KAgOsBr3Cl3 [P312] / ML-r²SCAN+rVV10 / electron eff. mass (ab plane): 12 m_e
Al6Ga4Bi8O27 [P63, no. 173] / ML-r²SCAN+rVV10 / electron eff. mass (ab plane): 1.6 m_e
NaTlAg2Se2 [P-3m1] / ML-r²SCAN+rVV10 / electron eff. mass (ab plane): 0.09 m_e
La2ZrN2Se2 [I4/mmm, no. 139] / ML-DFT (r2SCAN) / electron eff. mass (ab plane): 0.24 m_e
Mg6Sn2Ge [P-3m1] / ML-DFT (r2SCAN) / electron eff. mass (ab plane): 0.25 m_e
ordered Cs1.5Rb0.5WO4 [P-3m1, no. 164] / ML-DFT (r2SCAN) / electron eff. mass (ab plane): 0.6 m_e
Ag2La2HfS6 [P-31m, no. 162] / ML-DFT (r2SCAN) / electron eff. mass (ab plane): 0.8 m_e
KIn2S3Cl [R-3m, no. 166] / ML-DFT (r2SCAN) / electron eff. mass (ab plane): 0.3 m_e
Bi3SI7 [P3m1] / ML-r²SCAN+rVV10 / electron eff. mass (ab plane): 0.3 m_e
NaMgInI6 [P-31c] / ML-r²SCAN+rVV10 / electron eff. mass (ab plane): 0.9 m_e
K2CaGeO4 [I-4m2, no. 119] / ML-DFT (r2SCAN) / electron eff. mass (ab plane): 0.5 m_e
NaCeOSe [P4/nmm, no. 129] / ML-DFT (r2SCAN) / electron eff. mass (ab plane): 3 m_e
RaCdF4 [R-3] / ML-DFT (r2SCAN) / electron eff. mass (ab plane): 0.5 m_e
SrLi8Ca3S8 [R3m] / ML-DFT (r2SCAN) / electron eff. mass (ab plane): 0.6 m_e
Ho5GaTe8 [I-4, no. 82] / ML-r²SCAN+rVV10 / electron eff. mass (ab plane): 0.6 m_e
BiErS3 [R3c] / ML-r²SCAN+U / electron eff. mass (ab plane): 0.9 m_e
Ac2SeNI [I-4m2, no. 119] / ML-r²SCAN+rVV10 / electron eff. mass (ab plane): 0.4 m_e
AgIn5Se4Te4 [P-42m, no. 111] / ML-r²SCAN+rVV10 / electron eff. mass (ab plane): 0.12 m_e
Rb4ZnSb2 [R-3m, no. 166] / ML-r²SCAN+rVV10 / electron eff. mass (ab plane): 0.27 m_e
Li3TeBr [R3, no. 146] / ML-r²SCAN+rVV10 / electron eff. mass (ab plane): 0.5 m_e
KEuO2 [P63/mmc, no. 194] / ML-DFT (r2SCAN) / electron eff. mass (ab plane): 8 m_e
LiBrF2 [R-3m, no. 166] / ML-r²SCAN+rVV10 / electron eff. mass (ab plane): 1.6 m_e
Tl2ZrAs2S6 [P-3, no. 147] / ML-r²SCAN+rVV10 / electron eff. mass (ab plane): 0.8 m_e
YAlSiO [P63mc, no. 186] / ML-DFT (r2SCAN) / electron eff. mass (ab plane): 0.3 m_e
Nb3Fe2TeI2Br3 [P3m1, no. 156] / ML-r²SCAN+rVV10 / electron eff. mass (ab plane): 1.8 m_e
Li2Ac2Ti3O10 [I4/mmm, no. 139] / ML-DFT (r2SCAN) / electron eff. mass (ab plane): 0.4 m_e
Na6SrO4 [P42/nmc, no. 137] / ML-DFT (r2SCAN) / electron eff. mass (ab plane): 0.5 m_e
RbNaEuNbO5 [P4/nmm, no. 129] / ML-DFT (r2SCAN) / electron eff. mass (ab plane): 13 m_e
K5Na4C2S6Br3O2 [R3m, no. 160] / ML-DFT (r2SCAN) / electron eff. mass (ab plane): 1.7 m_e
LaScO3 (lanthanum scandate) [P4mm, no. 99] / ML-r²SCAN+U / electron eff. mass (ab plane): 0.7 m_e
Rb2MnCdAs2 [P-4m2] / ML-r²SCAN+rVV10 / electron eff. mass (ab plane): 0.16 m_e
Na2TiF6 [P63mc] / ML-DFT (r2SCAN) / electron eff. mass (ab plane): 34 m_e